* film of CsAgO(110) [I4/m] on ZrO2(100) [Pca2_1]: ML-r2SCAN+rVV10 with HSE06 band edges ΔEc (film relative to the substrate) -1.17 eV
* Ho3Si3O10F (R3): ML-DFT-r2SCAN polaronic electron mass 0.82 m_0
* KMgZrF6 (Imma): ML-r2SCAN+U shifted to the HSE06 gap birefringence Δn at long wavelengths 0.027
* ThBiTe2PtS (P4/mmm): ML-DFT-r2SCAN imaginary part of the dielectric constant due to interband transitions at 0.5 eV 13.7